Estimated by a model fitted to DFT

Compound, Functional, Remark, Work per unit area to separate the interface into two free surfaces [J/m2]
Cu₂CdSiTe₄(110) (I4̄2m)/BaSiO₃(001) (P2₁2₁2₁), ML-predicted r²SCAN+rVV10, -, 0.4
ZrRu(110) (Pm3̄m)/YGe(010) (Cmcm), ML-predicted r²SCAN+rVV10, -, 2.9
Pd₂B(010) (Pnnm)/NdMg₂(110) (Fd3̄m), ML-predicted r²SCAN+rVV10, -, 2.9
PbZrO₃(001) (Pbam)/Si(100) (Fd3̄m), ML-predicted r²SCAN+rVV10, -, 1.3
Pm-3m FeCo(110) on P63/mmc MoSe2(0001), ML-predicted r²SCAN+rVV10, this method failed a lab check: work of separation, 1.3
ScPtSb(110) (F4̄3m)/KNdTe₂(101̄4) (R3̄m), ML-predicted r²SCAN+rVV10, -, 0.8
FePd(101) (P4/mmm)/RbYS₂(101̄4) (R3̄m), ML-predicted r²SCAN+rVV10, this method failed a lab check: work of separation, 1
ZrTe₂(0001) (P3̄m1)/TaAs₂(201̄) (C2/m), ML-predicted r²SCAN+rVV10, -, 0.4
As(0001) (R3̄m)/LiBr(100) (Fm3̄m), ML-predicted r²SCAN+rVV10, this method failed a lab check: work of separation, 0.2
P63/mcm Zr5Si3(0001) on P6222 NbSi2(0001), ML-predicted r²SCAN+rVV10, -, 4
CoSi(110) (P2₁3)/RuO₂(100) (P4₂/mnm), ML-predicted r²SCAN+rVV10, -, 3.5
Hf(101̄1) (P6₃/mmc)/AgAlO₂(101̄0) (P6₃/mmc), ML-predicted r²SCAN+rVV10, this method failed a lab check: work of separation, 3.6